crystal, symmetry, system, theory, remark, result
SrTiN2, No. 129, -, ML-r2SCAN, -, static dielectric constant κ 25.4
ZnMgTe2, No. 33, "Te on the Zn site, in the growth regime where the defect forms most readily", ML-r2SCAN+rVV10 with HSE06 band edges, further charges may be stable, E_form (EF at midgap) 1.67 eV
LaNi2Zn4, P42/mnm, -, ML-r2SCAN, -, E_form -0.31 eV atom⁻¹
4H-SiC(000-1) with a TiZn2 overlayer, -, -, ML-r2SCAN with HSE06 band edges, this method failed a lab check, n-type barrier height 1.33 eV
La3Al3Si, Imm2, (110) surface, ML-r2SCAN, -, r2SCAN Ead(H2O) -0.86 eV
monolayer SnSe on 1T-TaS2, -, -, ML-r2SCAN+rVV10, -, unrelaxed work of adhesion 0.39 J/m²
Ca3CdO4, No. 47, calculated at 300 K, ML-r2SCAN, -, phonon thermal conductivity of the isotopically pure crystal 11.3 W m⁻¹ K⁻¹
InP(001) with a Pt3Ga overlayer, -, -, ML-r2SCAN, -, interfacial energy γ 0.20 J/m²
KBa2HfTe5, No. 63, (010) facet, ML-r2SCAN+rVV10, -, work function φ 3.52 eV
FeV(BO3)2, No. 13, "vanadium vacancy migration, ion charge: 2, path: the easiest", ML-HSE06 on a learned potential's paths, -, activation energy for migration 2.37 eV
ZrPt2Bi3, P-4m2, (001) surface, ML-r2SCAN, -, r²SCAN ΔE_ads(F) -0.36 eV
monolayer arsenene on Ir(100), -, -, ML-r2SCAN+rVV10 with HSE06 band edges, this method failed a lab check, n-type barrier height 0.95 eV
BaCa8Nd14S2O28, No. 10, -, ML-HSE06, 4f levels left out, estimated Eg 3.84 eV
In0.125Ga0.875Sb/InAs on InAs(110), -, -, ML-HSE06 + SOC, this method failed a lab check, barrier height for holes going from In0.125Ga0.875Sb to InAs 0.70 eV
AuScPdSb, No. 216, (110) facet, ML-r2SCAN+rVV10, -, work function φ 4.35 eV
C2H6F3NOSi, No. 14, -, ML-r2SCAN+rVV10, -, E_form -1.29 eV atom⁻¹
YIn2GaB4O12, No. 44, -, ML-r2SCAN, -, static dielectric constant κ 10.9
monolayer MoTe2 on Pt(100), -, -, ML-r2SCAN+rVV10 with HSE06 band edges, this method failed a lab check, n-type barrier height 0.82 eV
Cs2LuAgBi2F12, No. 156, -, ML-r2SCAN+U, -, electron band mass 1.44 mₑ
potassium ferrite (KFeO2), No. 61, (100) facet, "ML-BEEF-vdW, on RPBE's structures", -, "ΔE_ads of O* (DFT, BEEF-vdW) 1.51 eV"
HfNi2Ga on InAlP2(001), -, -, ML-r2SCAN, -, interfacial energy γ 0.23 J/m²
"P63/mmc BN(0001) on F-43m GaSb(111)A, fit 3", -, -, ML-r2SCAN+rVV10, this method failed a lab check, work of separation 0.32 J/m²
face-centered cubic cadmium, -, Ga in dilute solid solution, ML-r2SCAN, -, E_sol relative to the pure solute element 0.35 eV
Au3Nb on amorphous Al2O3, -, -, ML-r2SCAN, a learned potential made the glass; this method failed a lab check, metal gate effective work function 4.68 eV